{"compound": "Sc3V4BiO16", "space_group": "P3m1", "system": "at 300 K", "method": "ML-DFT (r2SCAN)", "lattice thermal conductivity κ_l in the absence of isotopic disorder [W/m·K]": 2.0}
{"compound": "C₈H₂₀N₂O₁₀", "space_group": "P1̄, No. 2", "system": "T/K = 300", "method": "ML-DFT (r2SCAN)", "lattice thermal conductivity κ_l in the absence of isotopic disorder [W/m·K]": 1.8}
{"compound": "FeGeSbO₆", "space_group": "P4₂nm, No. 102", "system": "temperature: 300", "method": "ML-DFT (r2SCAN)", "direction-averaged phonon thermal conductivity of the isotopically pure crystal at 300 K from the Boltzmann transport equation with r2SCAN [W/m·K]": 25}
{"compound": "SnBa₂S₄", "space_group": "P3̄1c, No. 163", "method": "ML-DFT (r2SCAN)", "direction-averaged phonon thermal conductivity of the isotopically pure crystal at 300 K from the Boltzmann transport equation with r2SCAN [W/m·K]": 0.8}
{"compound": "MgSi₂B₁₂", "space_group": "Aem2, No. 39", "system": "T/K = 300", "method": "ML-DFT (r2SCAN)", "lattice thermal conductivity κ_l in the absence of isotopic disorder [W/m·K]": 29}
{"compound": "CrCaI₂O₇", "space_group": "P1̄, No. 2", "system": "T/K = 300", "method": "ML-r2SCAN+U", "lattice thermal conductivity κ_l in the absence of isotopic disorder [W/m·K]": 2.1}
{"compound": "CaBiAc₂O₆", "space_group": "R3̄, No. 148", "system": "T/K = 300", "method": "ML-DFT (r2SCAN)", "lattice thermal conductivity κ_l in the absence of isotopic disorder [W/m·K]": 1.4}
{"compound": "Mo₇HfS₁₆", "space_group": "Cm, No. 8", "system": "T/K = 300", "method": "ML-r2SCAN+rVV10", "lattice thermal conductivity κ_l in the absence of isotopic disorder [W/m·K]": 39}
{"compound": "LaGa3Ni3Bi2O12", "space_group": "P-1", "system": "at 300 K", "method": "ML-r2SCAN+U", "lattice thermal conductivity κ_l in the absence of isotopic disorder [W/m·K]": 2.8}
{"compound": "Ba₃Ge₆O₁₂N₂", "space_group": "P3̄, No. 147", "system": "T/K = 300", "method": "ML-DFT (r2SCAN)", "lattice thermal conductivity κ_l in the absence of isotopic disorder [W/m·K]": 1.7}
{"compound": "Cd3ZnTe4", "space_group": "P-43m", "system": "temperature: 300", "method": "ML-r2SCAN+rVV10", "direction-averaged phonon thermal conductivity of the isotopically pure crystal at 300 K from the Boltzmann transport equation with r2SCAN [W/m·K]": 4}
{"compound": "Ti₂CuAgTe₄", "space_group": "I4̄2m, No. 121", "system": "T/K = 300", "method": "ML-r2SCAN+rVV10", "lattice thermal conductivity κ_l in the absence of isotopic disorder [W/m·K]": 1.6}
{"compound": "C₁₅H₁₆BrNO₄", "space_group": "P2₁, No. 4", "system": "T/K = 300", "method": "ML-DFT (r2SCAN)", "lattice thermal conductivity κ_l in the absence of isotopic disorder [W/m·K]": 1.2}
{"compound": "HgSn₃Be₆MgGe₃Sb₁₄", "space_group": "P1̄, No. 2", "method": "ML-r2SCAN+rVV10", "direction-averaged phonon thermal conductivity of the isotopically pure crystal at 300 K from the Boltzmann transport equation with r2SCAN [W/m·K]": 6}
{"compound": "Rb2HfSe3", "space_group": "P-1", "method": "ML-r2SCAN+rVV10", "direction-averaged phonon thermal conductivity of the isotopically pure crystal at 300 K from the Boltzmann transport equation with r2SCAN [W/m·K]": 0.6}
{"compound": "K2LaZnInH12Ru", "space_group": "C2/c", "system": "temperature: 300", "method": "ML-DFT (r2SCAN)", "direction-averaged phonon thermal conductivity of the isotopically pure crystal at 300 K from the Boltzmann transport equation with r2SCAN [W/m·K]": 1.7}